# Machine-learning estimates for possibly hypothetical materials (not simulated directly)

Formula	Functional	Remark	Ideal work of separation [J/m^2]
β-YF3-type yttrium fluoride (001)–barium(110) interface	ML-r2SCAN+rVV10	this method failed a lab check	0.8
CrB-type yttrium monosilicide (111)–chromium(110) interface	ML-r2SCAN+rVV10	this method failed a lab check	3.0
W-terminated tungsten carbide-type tungsten carbide (0001)–indium(101) interface	ML-r2SCAN+rVV10	this method failed a lab check	2.9
W(110) on SnO(001) (litharge structure)	ML-r2SCAN+rVV10	this method failed a lab check	1.9